crystal & functional & remark & density [g/cm³] \\
\hline
ZnO–TeO2–In2O3 glass (61.1 mol% ZnO, 27.8 mol% TeO2, 11.1 mol% In2O3) & ML-r2SCAN+rVV10 & a learned potential made the glass & 5.89 \\
Ge14As63Sb6Se17 glass (at.%) & ML-r2SCAN+rVV10 & a learned potential made the glass & 4.88 \\
MgO–HfO2–ZrO2 glass (42 mol% MgO, 31 mol% HfO2, 27 mol% ZrO2) & ML-r2SCAN+rVV10 & a learned potential made the glass & 6.18 \\
Te28Se72 glass (at.%) & ML-r2SCAN+rVV10 & a learned potential made the glass & 4.77 \\
amorphous Zn56Ga30In14 oxide & ML-r2SCAN+rVV10 & a learned potential made the glass & 5.64 \\
PbO–In2O3–ZrO2 glass (56.6 mol% PbO, 20.5 mol% In2O3, 22.9 mol% ZrO2) & ML-r2SCAN+rVV10 & a learned potential made the glass & 7.18 \\
glassy Mo42Al23B35 (at.%) & ML-r2SCAN & a learned potential made the glass & 6.84 \\
amorphous Lu73Eu20Al7 oxynitride with 56% N & ML-r2SCAN+rVV10 & a learned potential made the glass & 8.64 \\
amorphous Ga31Te16Se53 & ML-r2SCAN+rVV10 & a learned potential made the glass & 4.84 \\
ZnO–GeO2–WO3 glass (67 mol% ZnO, 18 mol% GeO2, 15 mol% WO3) & ML-r2SCAN+rVV10 & a learned potential made the glass & 5.68 \\
Ge10Te72S18 glass (at.%) & ML-r2SCAN+rVV10 & a learned potential made the glass & 5.10 \\
WO3–Al2O3 glass (78 mol% WO3, 22 mol% Al2O3) & ML-r2SCAN+rVV10 & a learned potential made the glass & 4.89 \\
Al0.66Ba0.27B0.07O0.56N0.54 glass & ML-r2SCAN+rVV10 & a learned potential made the glass & 3.92 \\
amorphous Sb19Zr9Se72 & ML-r2SCAN+rVV10 & a learned potential made the glass & 4.91 \\
amorphous P12As10Ba78 & ML-r2SCAN+rVV10 & a learned potential made the glass & 4.55 \\
amorphous Al36Si28Co21Ge15 oxide & ML-r2SCAN+rVV10 & a learned potential made the glass & 3.29 \\
glassy Y45Fe30B25 (at.%) & ML-r2SCAN & a learned potential made the glass & 4.96 \\
CaO–TiO2–La2O3–SiO2 glass (33.7 mol% CaO, 31.5 mol% TiO2, 12.4 mol% La2O3, 22.5 mol% SiO2) & ML-r2SCAN+rVV10 & a learned potential made the glass & 4.03 \\
Ge6As5Te31Se58 glass (at.%) & ML-r2SCAN+rVV10 & a learned potential made the glass & 4.82 \\
HfO2–BaO–SiO2 glass (78 mol% HfO2, 13 mol% BaO, 9 mol% SiO2) & ML-r2SCAN+rVV10 & a learned potential made the glass & 8.12 \\
Al2O3-Ga2O3 glass (molar ratio 57:43) & ML-r2SCAN+rVV10 & a learned potential made the glass & 4.08 \\
amorphous Mo60Nb21Ti19 & ML-r2SCAN & a learned potential made the glass & 8.55 \\
Ge38As10Sb52 glass (at.%) & ML-r2SCAN+rVV10 & a learned potential made the glass & 5.78 \\
La2O3–TiO2–HfO2 glass (29.9 mol% La2O3, 42.9 mol% TiO2, 27.3 mol% HfO2) & ML-r2SCAN+rVV10 & a learned potential made the glass & 6.23 \\
Ta2O5–P2O5–Sc2O3 glass (68 mol% Ta2O5, 27 mol% P2O5, 5 mol% Sc2O3) & ML-r2SCAN+rVV10 & a learned potential made the glass & 5.93 \\
B2O3–MgO glass (58.7 mol% B2O3, 41.3 mol% MgO) & ML-r2SCAN+rVV10 & a learned potential made the glass & 2.26 \\
glassy Co31Al18Fe16B35 (at.%) & ML-r2SCAN & a learned potential made the glass & 6.30 \\
amorphous Al80B12Co4Y4 & ML-r2SCAN & a learned potential made the glass & 3.51 \\
HfO2–Nb2O5–B2O3 glass (94.2 mol% HfO2, 3.7 mol% Nb2O5, 2.1 mol% B2O3) & ML-r2SCAN+rVV10 & a learned potential made the glass & 8.93 \\
amorphous Si35Zr33Ca32 oxide & ML-r2SCAN+rVV10 & a learned potential made the glass & 3.63 \\
amorphous Sn40Mg40Ga20 oxide & ML-r2SCAN+rVV10 & a learned potential made the glass & 5.28 \\
PbO–P2O5–SiO2 glass (64.4 mol% PbO, 13 mol% P2O5, 22.6 mol% SiO2) & ML-r2SCAN+rVV10 & a learned potential made the glass & 6.26 \\